Surrogate-model predictions for real and hypothetical materials (not first-principles results)

crystal & space group & theory & heat of formation [eV/atom] \\
\hline
GeCl3 & R-3c, no. 167 & ML-r2SCAN+D4 & -0.84 \\
trizinc diphosphate (Zn3(PO4)2) & Aea2, no. 41 & ML-DFT-r2SCAN & -2.12 \\
MgIn14Cu5Pd3 & P-6m2 & ML-DFT-r2SCAN & -0.19 \\
Si2Ge3Te4Se18 & P21/m, no. 11 & ML-r2SCAN+rVV10 & -0.20 \\
C5Pd4Al & P63/mmc, no. 194 & ML-DFT-r2SCAN & 0.11 \\
SrCaMg2Hg2Ir2O10 & Immm, no. 71 & ML-DFT-r2SCAN & -1.74 \\
ZrTiTe & Pnma, no. 62 & ML-DFT-r2SCAN & -0.68 \\
Sr2Ga5Ni2Pt3 & P-1, no. 2 & ML-DFT-r2SCAN & -0.70 \\